Task: estimate the ML-r2SCAN+rVV10 result for a-Al₀.₅₂Ti₀.₂₅Nb₀.₂₃O₁.₈₆ (remark: a learned potential made the glass).
Answer: Young's modulus 127 GPa

Q: What does ML-r2SCAN+rVV10 give for amorphous Sn23Sb9Te50Se18 (remark: a learned potential made the glass)?
A: The Young's modulus is 22.6 GPa.